* HfTi2Tl6O9 (space group P-1), temperature: 300: ML-r²SCAN Tr(κL)/3 of the isotopically pure material at 300 K (BTE, r2SCAN functional) 0.71 W/m-K
* MgInGaTe4 (space group I-4), at 300 K: ML-r2SCAN+rVV10 κL (isotopically pure) 3.6 W/m-K